# Neural-network predictions for real and hypothetical materials

- amorphous silicon-arsenic (93 at.% Si and 7 at.% As): ML-r²SCAN with HSE06's shift (remark: a learned potential made the glass; this method failed a lab check) estimated optical band gap (Tauc) 1.41 eV
- amorphous germanium-silicon-tellurium (19 at.% Ge, 13 at.% Si and 68 at.% Te): ML-r²SCAN with HSE06's shift (remark: a learned potential made the glass; this method failed a lab check) estimated optical band gap (Tauc) 0.69 eV
- amorphous zinc-antimony-tellurium (7 at.% Zn, 16 at.% Sb and 77 at.% Te): ML-r²SCAN with HSE06's shift (remark: a learned potential made the glass; this method failed a lab check) estimated optical band gap (Tauc) 0.57 eV
- amorphous silicon-phosphorus-selenium-sulfur (8 at.% Si, 4 at.% P, 83 at.% Se and 5 at.% S): ML-r²SCAN with HSE06's shift (remark: a learned potential made the glass; this method failed a lab check) estimated optical band gap (Tauc) 1.57 eV
- a-Hf32.5Zr5.3O35.5N26.7: ML-r²SCAN with HSE06's shift (remark: a learned potential made the glass; this method failed a lab check) estimated optical band gap (Tauc) 3.28 eV
- amorphous antimony-tellurium-selenium (26 at.% Sb, 37 at.% Te and 37 at.% Se): ML-r²SCAN with HSE06's shift (remark: a learned potential made the glass; this method failed a lab check) estimated optical band gap (Tauc) 0.77 eV
- amorphous P10Se76S14: ML-r²SCAN with HSE06's shift (remark: a learned potential made the glass; this method failed a lab check) estimated optical band gap (Tauc) 1.56 eV
- amorphous germanium-antimony-selenium (22 at.% Ge, 14 at.% Sb and 64 at.% Se): ML-r²SCAN with HSE06's shift (remark: a learned potential made the glass; this method failed a lab check) estimated optical band gap (Tauc) 1.61 eV
- amorphous tin-boron-selenium-sulfur (19 at.% Sn, 13 at.% B, 31 at.% Se and 37 at.% S): ML-r²SCAN with HSE06's shift (remark: a learned potential made the glass; this method failed a lab check) estimated optical band gap (Tauc) 1.31 eV
- amorphous Ge18Ga2S58Te22: ML-r²SCAN with HSE06's shift (remark: a learned potential made the glass; this method failed a lab check) estimated optical band gap (Tauc) 1.34 eV
- amorphous S78Ti13Sr6Ge3 oxide: ML-r²SCAN with HSE06's shift (remark: a learned potential made the glass; this method failed a lab check) estimated optical band gap (Tauc) 4.09 eV
- a-B21.4Zr8.1Hf7.4O63.1: ML-r²SCAN with HSE06's shift (remark: a learned potential made the glass; this method failed a lab check) estimated optical band gap (Tauc) 5.70 eV
- a-Si18.2Al10.1Zr8.9Mg3.2O33.3N26.2: ML-r²SCAN with HSE06's shift (remark: a learned potential made the glass; this method failed a lab check) estimated optical band gap (Tauc) 3.85 eV
- amorphous gallium-antimony-tellurium-selenium (19 at.% Ga, 6 at.% Sb, 68 at.% Te and 7 at.% Se): ML-r²SCAN with HSE06's shift (remark: a learned potential made the glass; this method failed a lab check) estimated optical band gap (Tauc) 0.67 eV
- amorphous Nb37Hf32Zr31 oxide: ML-r²SCAN with HSE06's shift (remark: a learned potential made the glass; this method failed a lab check) estimated optical band gap (Tauc) 4.36 eV
- amorphous Fe90La10 oxide: ML-r²SCAN with HSE06's shift (remark: a learned potential made the glass; this method failed a lab check) estimated optical band gap (Tauc) 3.91 eV